## RhNaCs₂F₆ [Fm-3m]
ML-r2SCAN shifted to the HSE06 gap results
refractive index at 589 nm: 1.6

## Au₃Sr₂P₅ [Ibam]
ML-r2SCAN meta-GGA results
lowest plasmon: 15 eV

## AcGeFeO₆ [P312]
ML-r2SCAN+U shifted to the HSE06 gap results
refractive index at 589 nm: 2.5

## GaSr₂O₃Br [P-1]
ML-r2SCAN with spin–orbit coupling results
valence spin splitting coefficient α: 0.000 eV Å